Estimates for ideal, clean interfaces

Crystal	Functional	Work of separation [J/m²]
film of Ta$_2$Se(001) on TiC(100)	estimated r2SCAN+rVV10	0.52
film of MgCu$_2$(110) on Co$_2$FeAl(110)	estimated r2SCAN+rVV10	3.18
P6/mmm YGa2(10-11) on Cmcm CaAg(001)	estimated r2SCAN+rVV10	2.01
film of MoGe$_2$(100) on Ho(0001)	estimated r2SCAN+rVV10	3.37